# Output of a DFT surrogate (not calculations)

BaAu2SnS4 (011) surface (space group C222_1) by ML-r2SCAN+rVV10 => ionization potential 5.89 eV
La2ScVS6 (100) surface (space group P2_1/c) by ML-r2SCAN => ionization potential 5.37 eV
LiLa2VO6 (001) surface (space group P-1) by ML-r2SCAN+rVV10 => ionization potential 5.88 eV
NiMoO4 (space group P2/c), (010) surface by ML-r2SCAN+rVV10 => ionization potential 6.69 eV
Cs2KErF6 (100) surface (space group Fm-3m) by ML-r2SCAN (remark: 4f levels left out) => ionization potential 6.91 eV
Mg2Ti2Pb3O10 (11-20) surface (space group R3m) by ML-r2SCAN => ionization potential 5.75 eV
Ca2SnO4 (space group Pnma), (110) surface by ML-r2SCAN => ionization potential 5.37 eV
BaNiS2 (110) surface (space group Cmcm) by ML-r2SCAN => ionization potential 2.98 eV
LaMn2Nb4RhO15 (space group P1), (11-1) surface by ML-r2SCAN => ionization potential 5.40 eV
PrHfVGeO8 (101) surface (space group I-4m2) by ML-r2SCAN (remark: 4f levels left out) => ionization potential 6.09 eV
U4Ga3AuBr12 (20-3) surface (space group P-1) by ML-r2SCAN+rVV10 => ionization potential 4.62 eV
LaBS3 (110) surface (space group F-43m) by ML-r2SCAN+rVV10 => ionization potential 5.98 eV
LiY2O6 (0001) surface (space group P-3m1) by ML-r2SCAN+rVV10 => ionization potential 5.61 eV
Nd2BaTiO6 (011) surface (space group P2_1/c) by ML-r2SCAN+rVV10 (remark: 4f levels left out) => ionization potential 4.45 eV
ZnCo2SbO6 (2-11) surface (space group P1) by ML-r2SCAN+U => ionization potential 6.19 eV
CsK2RhGe3Si (001) surface (space group Pnma) by ML-r2SCAN => ionization potential 2.10 eV